Estimates for ideal, clean interfaces

With estimated r2SCAN+rVV10, we obtain for cubic potassium iodide (100) on top of rhombohedral KYS2(0001) a work of separation of 0.3 J/m².
With estimated r2SCAN+rVV10, we obtain for orthorhombic tantalum monoboride (010) on top of cubic calcium fluoride (111) (remark: this method failed a lab check: work of separation) a work of separation of 1.1 J/m².
With estimated r2SCAN+rVV10, we obtain for cubic silver(100) on top of cubic indium phosphide (111)B (remark: this method failed a lab check: work of separation) a work of separation of 1.4 J/m².
Calculations on tetragonal TiAlN2(110) [rock salt (100)] on top of cubic iron(110) with estimated r2SCAN+rVV10 yield a work of separation of 2.4 J/m².
With estimated r2SCAN+rVV10, we obtain for P42/mnm Ti2N(111) on Ibam V6Si5(110) a work of separation of 3.9 J/m².
Calculations on rhombohedral titanium(III) oxide (0001) on top of trigonal dititanium oxide (0001) with estimated r2SCAN+rVV10 yield a work of separation of 3.4 J/m².
Calculations on hexagonal Sc5Ge3(0001) on top of cubic silicon(111) with estimated r2SCAN+rVV10 (remark: this method failed a lab check: work of separation) yield a work of separation of 2.9 J/m².
Calculations on cubic vanadium nitride (100) on top of cubic praseodymium hexaboride (111) with estimated r2SCAN+rVV10 yield a work of separation of 1.4 J/m².